Estimates for ideal, clean interfaces

crystal	functional	remark	result
ScF3(100) (Pm-3m)/MgAl2O4(100) (Fd-3m) interface	ML-estimated r2SCAN+rVV10	-	work of separation (WoS) 2.56 J m-2
VH2(111) (Fm-3m)/BaAg2(011) (Imma) interface	ML-estimated r2SCAN+rVV10	-	work of separation (WoS) 1.16 J m-2
TmIn3(100) (Pm-3m)/Cd2GeAs4(001) (Pnma) interface	ML-estimated r2SCAN+rVV10	this method failed a lab check: work of separation	work of separation (WoS) 1.28 J m-2
I-4 Ni3P(110) on P4/mmm TiAlN2(110) [rock salt (100)]	ML-estimated r2SCAN+rVV10	-	work of separation (WoS) 2.3 J m-2
film of Ca(001) on OsB2(210)	ML-estimated r2SCAN+rVV10	this method has passed no lab check, and failed one on pairs that react	interfacial cleavage energy 2.44 J m-2
Nb3Te(111) (Pm-3n)/Cr2AlC(0001) (P63/mmc) interface	ML-estimated r2SCAN+rVV10	-	work of separation (WoS) 4.04 J m-2
NbB2(11-20) (P6/mmm)/YZn(110) (Pm-3m) interface	ML-estimated r2SCAN+rVV10	-	work of separation (WoS) 3.33 J m-2
SrSn(010) (Cmcm)/CaGe2O5(010) (P-1) interface	ML-estimated r2SCAN+rVV10	this method failed a lab check: work of separation	work of separation (WoS) 0.76 J m-2